Estimates from a network trained on simulations for possibly hypothetical materials:

[ML-r²SCAN on a learned potential's paths] La2CrO6 [P21/c], La migration by the vacancy mechanism, charge: 3, path: the easiest: diffusion barrier = 1.53 eV
[ML-r²SCAN on a learned potential's paths] Fe7GaO12 [C2/c, No. 15], O vacancy hopping, ion charge: -2, path: the easiest: diffusion barrier = 1.11 eV
[ML-r²SCAN on a learned potential's paths] bixbyite-type Bi2O3, O vacancy hopping, ion charge: -2, path: the easiest: diffusion barrier = 0.66 eV
[ML-HSE06 on a learned potential's paths] Ag2ZnSiS4 [Pmn21], Ag migration by the vacancy mechanism, charge: 1, path: the easiest: diffusion barrier = 0.49 eV
[ML-r²SCAN+rVV10 on a learned potential's paths] BaCu2InS4 [I-42m], S migration by the vacancy mechanism, path: the easiest: diffusion barrier = 0.76 eV
[ML-r²SCAN on a learned potential's paths] ZnO [Fm-3m, No. 225], O vacancy hopping, ion charge: -2, path: the easiest: diffusion barrier = 1.41 eV
[ML-r²SCAN on a learned potential's paths] PrYS3 [R3c, No. 161], S interstitial migration, path: the easiest: diffusion barrier = 0.60 eV
[ML-r²SCAN on a learned potential's paths] BaLa2S4 [Pnma], S migration by the interstitial mechanism, charge: -2, path: the easiest: diffusion barrier = 0.56 eV
[ML-r²SCAN+U on a learned potential's paths] CaAl2V2O10 [P-1, No. 2], O vacancy hopping, path: the easiest: diffusion barrier = 0.93 eV
[ML-r²SCAN+rVV10 on a learned potential's paths] Sr2Hf3O8 [C2/m], O migration by the vacancy mechanism, charge: -2, path: the easiest: diffusion barrier = 0.98 eV
[ML-HSE06 on a learned potential's paths] BaZrO3 [Pnma], Ba migration by the vacancy mechanism, charge: 2, path: the easiest: diffusion barrier = 3.52 eV
[ML-HSE06 on a learned potential's paths] SrAmTiNiPtO7 [Imm2, No. 44], O interstitial migration, ion charge: -2, path: the easiest: diffusion barrier = 0.75 eV